Q: What does ML-DFT (r2SCAN) give for SrNdBO4 (P21/c) (at 300 K)?
A: The lattice thermal conductivity along [001] is 2.06 W/mK.

Q: What does ML-r²SCAN+rVV10 give for Mn1 S2 Zn1 (Cmcm, No. 63) (absolute temperature 300 K)?
A: The lattice thermal conductivity along [001] is 11.5 W/mK.